Estimates, from a fitted model

Columns: ML-estimated band-gap energy [eV]; ML-estimated volume per atom V₀ [Å³]
CsSnF$_{1.46}$Br$_{1.54}$: 3.17 31.0
TiTl$_{2}$Se$_{3}$: 0.61 26.7
MnGe$_{0.04}$Si$_{0.96}$O$_{3}$: 5.05 11.54
NaSb$_{0.05}$Nb$_{0.95}$Se$_{2}$O$_{7}$: 3.63 14.20
K$_{3.95}$Ga$_{1.05}$TeO$_{6}$: 3.80 16.56
YAg$_{3}$Se$_{3}$: 1.11 23.0
Li$_{3}$GaP$_{2}$: 2.23 16.35
Tb$_{2}$Sn$_{0.8}$Si$_{0.2}$S$_{5}$: 1.81 21.0
BaCeGe$_{2}$Se$_{6}$: 1.76 27.7
YbYAs$_{2}$O$_{8}$: 4.14 12.89
CaGaSnBiS$_{6}$: 1.79 23.7
K$_{3}$Ag$_{2}$As$_{10}$: 1.27 26.9
Ag$_{2}$AsHO$_{4}$: 2.60 13.16
tetragonal BaHAuO$_{2}$ [I4/mmm, No. 139]: 2.78 16.51
La$_{3}$Mo(IO$_{2}$)$_{3}$: 2.49 21.0
Ho$_{5}$Se$_{1.75}$S$_{5.25}$: 2.53 24.1
LiCa$_{0.96}$Zn$_{0.04}$N: 2.10 14.39
ErTe2Ag: 1.23 28.9
Si$_{0.95}$Ge$_{0.05}$O$_{2}$: 8.18 12.86
BaGdAlS$_{4}$: 3.75 24.8
Fe1.85Cu0.15O3: 2.16 10.16
Er$_{0.94}$Ho$_{0.06}$AgTe$_{2}$: 1.21 28.8
Ge$_{0.5}$Te$_{0.2}$Pb$_{0.8}$Se$_{0.5}$: 0.53 27.8
K2Sn3PtS8: 1.83 25.8